Estimated by a model fitted to DFT

{"compound": "corundum alumina", "system": "vacancy-assisted diffusion of substitutional I on O sites, q=+1", "method": "ML-predicted r2SCAN meta-GGA", "migration barrier [eV]": 4.59}
{"compound": "ZrN", "space_group": "Fm-3m", "system": "Re migration by the vacancy mechanism, rock-salt, on N's site, paired with a vacancy of N", "method": "ML-r2SCAN meta-GGA", "migration barrier [eV]": 3.96}
{"compound": "SiC", "space_group": "P63mc", "system": "Li migration by the vacancy mechanism, 4H, on C's site, paired with a vacancy of C, charge -1", "method": "surrogate r2SCAN meta-GGA", "migration barrier [eV]": 3.82}
{"compound": "fcc platinum", "system": "vacancy-assisted diffusion of substitutional H on Pt sites", "method": "estimated r2SCAN meta-GGA", "migration barrier [eV]": 0.65}
{"compound": "hcp ruthenium", "system": "vacancy-assisted diffusion of substitutional K on Ru sites", "method": "estimated r2SCAN meta-GGA", "migration barrier [eV]": 2.6}
{"compound": "zinc-blende gallium arsenide", "system": "W_i diffusion, q=+3", "method": "ML-predicted r2SCAN meta-GGA", "migration barrier [eV]": 1.58}
{"compound": "ZrO2", "space_group": "P42/nmc", "system": "Ni migration by the interstitial mechanism, tetragonal, charge +2", "method": "surrogate r2SCAN meta-GGA", "migration barrier [eV]": 2.25}
{"compound": "Ge", "space_group": "Fd-3m", "system": "Ru migration by the interstitial mechanism, diamond-cubic, charge 0", "method": "ML-estimated r2SCAN meta-GGA", "migration barrier [eV]": 0.65}
{"compound": "CdTe", "space_group": "F-43m", "system": "Sb migration by the interstitial mechanism, zinc-blende, charge +5", "method": "ML-estimated r2SCAN meta-GGA", "migration barrier [eV]": 1.58}
{"compound": "TiO2", "space_group": "P42/mnm", "system": "Re migration by the interstitial mechanism, rutile, charge +2", "method": "ML-predicted r2SCAN meta-GGA", "migration barrier [eV]": 2.02}
{"compound": "ordered ferroelectric Hf0.5Zr0.5O2", "system": "Cu_i diffusion, q=0", "method": "ML-estimated HSE06 hybrid DFT", "migration barrier [eV]": 1.22}
{"compound": "diamond-cubic carbon", "system": "vacancy-assisted diffusion of substitutional Ti on C sites, q=-1", "method": "surrogate HSE06 hybrid DFT", "migration barrier [eV]": 7.97}
{"compound": "zinc-blende ZnSe", "system": "F_i diffusion, q=+1", "method": "ML-HSE06 hybrid DFT", "migration barrier [eV]": 1.55}
{"compound": "rhombohedral yttrium oxyfluoride", "system": "vacancy-assisted diffusion of substitutional Be on Y sites, q=-4", "method": "surrogate r2SCAN meta-GGA", "migration barrier [eV]": 2.35}
{"compound": "BAs", "space_group": "F-43m", "system": "Ta migration by the interstitial mechanism, zinc-blende, charge +2", "method": "ML-predicted r2SCAN meta-GGA", "migration barrier [eV]": 2.15}
{"compound": "zinc-blende indium phosphide", "system": "Al_i diffusion, q=+3", "method": "ML-estimated r2SCAN meta-GGA", "migration barrier [eV]": 1.46}
{"compound": "fluorite-type calcium fluoride", "system": "vacancy-assisted diffusion of substitutional Sr on Ca sites, q=-2", "method": "ML-estimated r2SCAN meta-GGA", "migration barrier [eV]": 2.42}
{"compound": "orthorhombic disilicon dinitride oxide", "system": "Ta_i diffusion, q=0", "method": "ML-predicted r2SCAN meta-GGA", "migration barrier [eV]": 0.95}
{"compound": "zinc-blende gallium antimonide", "system": "B_i diffusion, q=-1", "method": "ML-predicted HSE06 hybrid DFT", "migration barrier [eV]": 0.8}
{"compound": "wurtzite gallium nitride", "system": "B_i diffusion, q=-1", "method": "ML-r2SCAN meta-GGA", "migration barrier [eV]": 1.63}
{"compound": "rock-salt titanium carbide", "system": "vacancy-assisted diffusion of substitutional Ru on Ti sites", "method": "surrogate r2SCAN meta-GGA", "migration barrier [eV]": 5.13}
{"compound": "monoclinic hafnium oxide", "system": "vacancy-assisted diffusion of substitutional As on O sites, q=-1", "method": "surrogate r2SCAN meta-GGA", "migration barrier [eV]": 3.21}
{"compound": "zinc-blende ZnS", "system": "Ru_i diffusion, q=+1", "method": "surrogate r2SCAN meta-GGA", "migration barrier [eV]": 0.81}
{"compound": "fluorite-type nickel disilicide", "system": "vacancy-assisted diffusion of substitutional Mo on Si sites", "method": "ML-r2SCAN meta-GGA", "migration barrier [eV]": 2.08}
{"compound": "In2O3", "space_group": "Ia-3", "system": "Nb migration by the interstitial mechanism, bixbyite, charge +5", "method": "surrogate r2SCAN meta-GGA", "migration barrier [eV]": 1.68}
{"compound": "ZnO", "space_group": "P63mc", "system": "Co migration by the interstitial mechanism, wurtzite, charge 0", "method": "estimated r2SCAN meta-GGA", "migration barrier [eV]": 0.52}
{"compound": "C54 titanium disilicide", "system": "vacancy-assisted diffusion of substitutional Mn on Si sites", "method": "ML-r2SCAN meta-GGA", "migration barrier [eV]": 1.14}
{"compound": "ordered zinc-blende In0.5Ga0.5As", "system": "Si_i diffusion, q=-2", "method": "surrogate r2SCAN meta-GGA", "migration barrier [eV]": 0.79}
{"compound": "ordered crystalline IGZO", "system": "Si_i diffusion, q=0", "method": "surrogate HSE06 hybrid DFT", "migration barrier [eV]": 0.83}
{"compound": "rhombohedral lanthanum aluminate", "system": "Ba_i diffusion, q=+2", "method": "ML-predicted r2SCAN meta-GGA", "migration barrier [eV]": 1.75}
{"compound": "wurtzite beryllium oxide", "system": "W_i diffusion, q=+2", "method": "ML-estimated r2SCAN meta-GGA", "migration barrier [eV]": 2.4}
{"compound": "YF3", "space_group": "Pnma", "system": "Cu migration by the interstitial mechanism, orthorhombic, charge +1", "method": "ML-r2SCAN meta-GGA", "migration barrier [eV]": 1.13}